A machine-learned model estimated all of the following values to approximate the stated functional; they are not calculations or measurements. Some random noise has been added.

The total binding energy for the S2SiV cluster in diamond-cubic Ge (remark: all defects neutral), according to ML-HSE06, is 4.4 eV.
Property: pairwise binding energy; system: the nearest-neighbour pair of N occupying one Se site and the Be_W substitutional defect in WSe2 monolayer (remark: all defects neutral); ML-HSE06 value: 1.1 eV.
At the ML-HSE06 level, the E_bind (positive if bound) for neutral pair from neutral constituents for a nearest-neighbor Li_i–N_Ge pair in zinc-blende SiGe (F-43m, atomically ordered alloy) is 1.2 eV.
The ML-r2SCAN energy of segregation (dopant at the optimal interface site minus dopant in the semiconductor) for one Ta atom in an interstitial position where LaSi2 meets SiGe(110) (remark: an idealized interface) is -2.04 eV.
Modelling substitutional B on the Ge site at the Ni3Si/Ge(001) interface (remark: an idealized interface) with ML-r2SCAN, one finds that the segregation energy (final minus initial energy as the dopant leaves the semiconductor interior for the best interface site) is -1.4 eV.
Going by ML-HSE06, the pair binding energy for neutral pair from neutral constituents (positive if bound) for substitutional Li paired with substitutional Co in Si should be 1.6 eV.
Evaluating the segregation energy (best interface site versus semiconductor bulk, negative values favour pile-up) for the SrSi/SiGe(110) interface with B on the Si sublattice (remark: an idealized interface) with ML-r2SCAN gives about -0.7 eV.
The energy of segregation (dopant at the optimal interface site minus dopant in the semiconductor) for interstitial Mn sitting between the SrGe film and the Si(110) surface (remark: an idealized interface), according to ML-r2SCAN, is -1.63 eV.
Here the binding energy of the complex for neutral defects (positive = bound) for the complex formed by an O interstitial and Sb-site H in GaSb-I is given by ML-HSE06 as 2.18 eV.
